At the ML-r2SCAN meta-GGA level, Ga<sub>3</sub>Ag<sub>5</sub> (Cmcm, no. 63) shows an α<sub>s</sub> (opaque sample) of 19.9 %.
At the ML-r2SCAN+rVV10 level, PdCo<sub>3</sub>Te<sub>8</sub> (C2/m, no. 12) shows an α<sub>s</sub> (opaque sample) of 41.9 %.
According to ML-r2SCAN meta-GGA, GaZnNi<sub>6</sub>Y<sub>2</sub> (C2/m, no. 12) has an α<sub>s</sub> (opaque sample) of 37.2 %.
At the ML-r2SCAN+rVV10 level, Ni4Mo9W3S16 (P-1) shows an α<sub>s</sub> (opaque sample) of 59.3 %.
According to ML-r2SCAN meta-GGA, AuPd<sub>5</sub> (Cmmm, no. 65) has an α<sub>s</sub> (opaque sample) of 26.6 %.
At the ML-r2SCAN+rVV10 level, Y<sub>6</sub>Sb<sub>3</sub>AsP<sub>2</sub> (C2, no. 5) shows an α<sub>s</sub> (opaque sample) of 61.8 %.
At the ML-r2SCAN meta-GGA level, Tb3HoGe8Pt6Au2 (Cm) shows an α<sub>s</sub> (opaque sample) of 45.2 %.
At the ML-r2SCAN meta-GGA level, Ga<sub>2</sub>Ni<sub>3</sub>Zn<sub>2</sub> (R-3m, no. 166) shows an α<sub>s</sub> (opaque sample) of 36.4 %.
According to ML-r2SCAN meta-GGA, Ba3Sr12Zn6Bi9W8 (Fm-3m) has an α<sub>s</sub> (opaque sample) of 58.0 %.
According to ML-r2SCAN meta-GGA, GaRh<sub>2</sub>Cu<sub>4</sub> (Cmmm, no. 65) has an α<sub>s</sub> (opaque sample) of 36.3 %.
According to ML-r2SCAN meta-GGA, Ti5Al (Cmmm) has an α<sub>s</sub> (opaque sample) of 41.2 %.
At the ML-r2SCAN meta-GGA level, NbCu<sub>4</sub>P<sub>2</sub>Pd<sub>2</sub>Pt<sub>3</sub> (Pnnm, no. 58) shows an α<sub>s</sub> (opaque sample) of 41.6 %.
At the ML-r2SCAN meta-GGA level, Pd<sub>6</sub>CuAl<sub>5</sub>LaCa (Pmc2<sub>1</sub>, no. 26) shows an α<sub>s</sub> (opaque sample) of 33.7 %.
At the ML-r2SCAN meta-GGA level, AlMg<sub>3</sub>La (P2<sub>1</sub>/m, no. 11) shows an α<sub>s</sub> (opaque sample) of 33.9 %.
According to ML-r2SCAN meta-GGA, La12Zr6GaSi3 (Pm-3m) has an α<sub>s</sub> (opaque sample) of 35.2 %.
According to ML-r2SCAN meta-GGA, PtRu<sub>21</sub>Fe<sub>3</sub>Mn<sub>18</sub>Ta<sub>5</sub> (P4/mmm, no. 123) has an α<sub>s</sub> (opaque sample) of 39.8 %.
At the ML-r2SCAN meta-GGA level, Ga<sub>4</sub>Li<sub>4</sub>Mg (I4/mmm, no. 139) shows an α<sub>s</sub> (opaque sample) of 32.8 %.
According to ML-r2SCAN meta-GGA, Ir<sub>5</sub>Ru<sub>2</sub>Co<sub>2</sub> (P-1, no. 2) has an α<sub>s</sub> (opaque sample) of 23.9 %.
According to ML-r2SCAN meta-GGA, Y<sub>3</sub>Mg<sub>3</sub>SbZnAl (P-6, no. 174) has an α<sub>s</sub> (opaque sample) of 43.7 %.
At the ML-r2SCAN meta-GGA level, SnZrNi<sub>2</sub> (Fm-3m, no. 225) shows an α<sub>s</sub> (opaque sample) of 50.7 %.
According to ML-r2SCAN meta-GGA, BiSn<sub>2</sub>In<sub>5</sub> (Pbam, no. 55) has an α<sub>s</sub> (opaque sample) of 16.6 %.
At the ML-r2SCAN meta-GGA level, Au<sub>4</sub>PdLi<sub>3</sub> (P4/mmm, no. 123) shows an α<sub>s</sub> (opaque sample) of 27.6 %.
At the ML-r2SCAN meta-GGA level, Au<sub>15</sub>IrCu<sub>4</sub>CaK<sub>3</sub> (P4<sub>2</sub>/n, no. 86) shows an α<sub>s</sub> (opaque sample) of 39.1 %.
At the ML-r2SCAN meta-GGA level, Ga1 La2 Pd4 Zn1 (P-3m1, #164) shows an α<sub>s</sub> (opaque sample) of 39.2 %.